Values estimated by a neural network for possibly hypothetical materials (not calculations).

ML-r2SCAN+rVV10 predicts that a V$_{2}$AlC(0001)/Ta$_{2}$AlC(0001) junction (remark: this method failed a lab check) has a work of separation of 6.02 J/m².
ML-r2SCAN predicts that IrLa$_{3}$Zr in I4$_{1}$/a has a plasma frequency of 2.17 eV.
ML-PBEsol gives Pb5Se4 in I4/m a phonon-limited resistivity at 300 K of 84 μΩ cm.
ML-r2SCAN+rVV10 predicts that K$_{3}$Ge$_{2}$Br$_{7}$ in I4/mmm has a hole mass of 0.139 m_e.